These calculated values have been blurred a little, so none is exact

Crystal	Symmetry	System	Theory	Remark	Result
monoclinic HfO2	-	nearest-neighbor pair of tin in place of one hafnium atom and aluminum substituting for hafnium	approximate HSE06	-	binding energy of the complex formed via Al_Hf(0) + Sn_Hf(0) → Al_Hf–Sn_Hf(0) 0.33 eV
4H-SiC	-	complex of the C vacancy and a missing Si atom	approximate HSE06	v_Si can rearrange into a lower defect	fixed-charge binding energy (q = -2) 3.74 eV
baddeleyite (ZrO2)	-	Sc-on-Zr substitution in the first coordination shell of a single Ta atom replacing Zr	approximate HSE06	-	binding energy (positive if they attract) (Sc_Zr(-1) + Ta_Zr(0) → Sc_Zr–Ta_Zr(-1)) 0.18 eV
zinc-blende SiGe	F-43m	As on Si's site next to P on Si's site, an ordered alloy	approximate HSE06	As_Si–P_Si can rearrange into a lower defect; P_Si(+1) can rearrange into a lower defect	binding energy of the pair in charge state +2 -0.46 eV